compound & functional & remark & density [g/cm³] \\
\hline
melt-quenched amorphous silicon niobium lanthanum oxide (Nb/(Si+Nb+La) = 0.38, La/(Si+Nb+La) = 0.23) & ML-r²SCAN+rVV10 & a learned potential made the glass & 4.2 \\
melt-quenched amorphous Bi–N (69 at.% Bi and 31 at.% N) & ML-DFT (r2SCAN) & a learned potential made the glass & 7.9 \\
melt-quenched amorphous Ge–Se–S (24 at.% Ge, 68 at.% Se and 8 at.% S) & ML-r²SCAN+rVV10 & a learned potential made the glass & 4.0 \\
amorphous H36Al34P16Si14 oxide & ML-r²SCAN+rVV10 & a learned potential made the glass & 2.6 \\
amorphous Si39Y36Al25 oxynitride with 7% N & ML-r²SCAN+rVV10 & a learned potential made the glass & 3.7 \\
melt-quenched amorphous tantalum hafnium titanium oxide (Hf/(Ta+Hf+Ti) = 0.16, Ti/(Ta+Hf+Ti) = 0.12) & ML-r²SCAN+rVV10 & a learned potential made the glass & 7.5 \\
melt-quenched amorphous scandium magnesium titanium oxide (Mg/(Sc+Mg+Ti) = 0.44, Ti/(Sc+Mg+Ti) = 0.03) & ML-r²SCAN+rVV10 & a learned potential made the glass & 3.5 \\
melt-quenched amorphous Ga–Te–Se (9 at.% Ga, 11 at.% Te and 80 at.% Se) & ML-r²SCAN+rVV10 & a learned potential made the glass & 4.5 \\
melt-quenched amorphous Hf-Si-O (cation ratio Hf:Si = 86:14) & ML-r²SCAN+rVV10 & a learned potential made the glass & 8.5 \\
melt-quenched amorphous hafnium strontium gallium oxide (Sr/(Hf+Sr+Ga) = 0.13, Ga/(Hf+Sr+Ga) = 0.08) & ML-r²SCAN+rVV10 & a learned potential made the glass & 8.5 \\
melt-quenched amorphous ZrMgNbON (16.8 at.% Zr, 11 at.% Mg, 8.8 at.% Nb, 57.1 at.% O and 6.3 at.% N) & ML-r²SCAN+rVV10 & a learned potential made the glass & 4.9 \\
melt-quenched amorphous Ag–Se (54 at.% Ag and 46 at.% Se) & ML-r²SCAN+rVV10 & a learned potential made the glass & 7.2 \\
amorphous Ge30Zn24Ga24Si22 oxide & ML-r²SCAN+rVV10 & a learned potential made the glass & 4.2 \\
melt-quenched amorphous aluminum yttrium zirconium oxide (Y/(Al+Y+Zr) = 0.26, Zr/(Al+Y+Zr) = 0.17) & ML-r²SCAN+rVV10 & a learned potential made the glass & 4.2 \\
melt-quenched amorphous hafnium aluminum zirconium tantalum oxide (Al/(Hf+Al+Zr+Ta) = 0.24, Zr/(Hf+Al+Zr+Ta) = 0.21, Ta/(Hf+Al+Zr+Ta) = 0.2) & ML-r²SCAN+rVV10 & a learned potential made the glass & 7.1 \\
melt-quenched amorphous Ge–Te–S (18 at.% Ge, 19 at.% Te and 63 at.% S) & ML-r²SCAN+rVV10 & a learned potential made the glass & 3.3 \\